# A fitted model's guesses for materials that may not exist

Formula  Symmetry  Case  Theory  Result
TaMnV₃FeO₁₂  C2, no. 5  temp. 300 K  ML-r2SCAN+U  monoisotopic lattice thermal conductivity 2.06 W/mK
Ba₂Pd₂Ga₃  C2/m, no. 12  -  ML-r2SCAN  formation energy per atom -0.63 eV per atom